trigonal CaO8Sr3Ti2 in P-3m1 | ML-DFT (r2SCAN) | formation energy -3.28 eV/atom
amorphous As0.27Sb0.2Se0.29S0.24 | ML-r2SCAN with HSE06's shift (remark: a learned potential made the glass; this method failed a lab check) | predicted Tauc gap 1.51 eV
monoclinic AgCr5Se8 in P2/m, T/K = 300 | ML-DFT (r2SCAN) | isotopically pure lattice thermal conductivity 1.74 W/(m K)
junction between ZnTe and ZnxMg1−xTe (x = 0.5), coherently strained to (001)-oriented CdSe | ML-HSE06 with spin–orbit coupling (remark: this method failed a lab check) | hole barrier from the first layer into the second 0.34 eV
junction between β-Al0.75In0.5Ga0.75O3 and β-Al1.25In0.25Ga0.5O3, coherently strained to (−201)-oriented β-Al1.25In0.25Ga0.5O3 | an ML model of a dielectric-dependent hybrid with spin–orbit coupling (remark: this method failed a lab check) | hole barrier from the first layer into the second 0.45 eV
Y2TcC2 in Pnma, (101) surface | ML-DFT (r2SCAN) | work function 2.66 eV
R-3m B13C2(0001) on a F-43m CdS(110) substrate | ML-r2SCAN+rVV10 with HSE06 band edges (remark: this method failed a lab check) | electron barrier -0.03 eV
tetragonal Br6OSr4 in P42/nmc | ML-r2SCAN+rVV10 | predicted band gap 4.77 eV
amorphous Ge15Se66Ga19 | ML-DFT (r2SCAN) (remark: a learned potential made the glass) | static dielectric constant 10.1
double-layer PdSe | ML-r2SCAN+rVV10 (remark: this method failed a lab check) | work of separation 0.573 J/m²
junction between β-(InxGa1−x)2O3 (x = 0.25) and β-AlInxGa1−xO3 (x = 0.5), coherently strained to (010)-oriented β-Ga2O3 | an ML model of a dielectric-dependent hybrid with spin–orbit coupling (remark: this method failed a lab check) | electron barrier from the first layer into the second 0.54 eV
amorphous Mg65Al27Sr8 oxynitride with 50% N | ML-DFT (r2SCAN) (remark: a learned potential made the glass) | static dielectric constant 11.3
amorphous Hf0.33Al0.29Nb0.19W0.19O2.14 | ML-r2SCAN with HSE06's shift (remark: a learned potential made the glass; this method failed a lab check) | predicted Tauc gap 4.20 eV
(2 0 1)-oriented cubic AlNb6Pt surface in Pm-3 | ML-DFT (r2SCAN) | work function 4.12 eV
Mn5Fe2Sn3F28 in Cm | ML-r2SCAN+U | hole mass 10.5 m_e
Sb(0001) on a Sr-terminated SrZrO3(101) substrate | ML-r2SCAN+rVV10 (remark: this method failed a lab check) | work of separation 0.36 J/m²
ErVO4/4H-SiC interface | ML-r2SCAN with hybrid band edges (remark: a learned potential made the glass; this method failed a lab check; 4f levels left out) | electron barrier -0.24 eV
tetragonal CaNd2Se4 in I-42d | ML-r2SCAN and r2SCAN+rVV10 | static dielectric constant 20.4
tetragonal CuPdPt4 in P4/mmm | ML-DFT (r2SCAN) | shear modulus 70 GPa
trigonal BaGa2Ir2 in P3221 | ML-DFT (r2SCAN) | shear modulus 38.5 GPa
(2 4 -1)-oriented monoclinic Al4B11Be5KO28 surface in P2, from the bulk band edges | ML-hybrid DFT (HSE06) | ionization energy 8.62 eV
amorphous Zr0.97Sc0.03O1.99 | ML-r2SCAN+rVV10 (remark: a learned potential made the glass) | density 5.49 g/cm³
triclinic HfO20W4Zr3 in P-1, neutral O vacancy (VO), O-rich limit | ML-DFT (r2SCAN) | formation energy 4.98 eV
(0001)-oriented rhombohedral As2Cu4Eu surface in R-3m | ML-DFT (r2SCAN) | surface energy 0.97 J/m2
GaN(000-1) covered by Er5Si3 | ML-r2SCAN with HSE06 band edges (remark: this method failed a lab check; 4f levels left out) | electron barrier 0.54 eV
junction between GaAs1−xSbx (x = 0.6875) and InxAl1−xP (x = 0.0625), coherently strained to (001)-oriented Al0.125Ga0.875P | ML-HSE06 with spin–orbit coupling (remark: this method failed a lab check) | electron barrier from the first layer into the second -0.20 eV
Tl2B2Se7 in Cm | ML-r2SCAN+rVV10 | predicted band gap 1.44 eV
trigonal In3N2Y9 in P-3m1 | ML-DFT (r2SCAN) (remark: without LO-TO splitting) | highest zone-center phonon frequency 390 cm-1
monoclinic AlCu3Ir2Si3 in P2/c | ML-DFT (r2SCAN) | phonon-limited resistivity at 300 K 28.0 μΩ cm
I4/mmm In(110) grown on Pm-3m RuAl(100) | ML-r2SCAN+rVV10 (remark: this method failed a lab check) | work of separation 4.04 J/m²
cubic Cs2F6KSb in Fm-3m | ML-DFT (r2SCAN) | predicted band gap 4.73 eV
CaSnO3/LaIn0.25Y0.75O3 on SrTiO3(001) | an ML model of a dielectric-dependent hybrid with spin–orbit coupling (remark: this method failed a lab check) | hole barrier from the first layer into the second -0.89 eV